YLu3Pb2O8 (P321) / ML-DFT (r2SCAN) / ε_elec from r2SCAN 4.69